Within ML-HSE06, BeCaO2 in Pna2_1, orthorhombic is found to have an optical dielectric constant of 3.07.
Within ML-r2SCAN, the In_Zn + Zn_In antisite pair in InScZn in P6_3/mmc, hexagonal (charge: 0) is found to have a site-exchange energy for two neighboring atoms of 0.30 eV.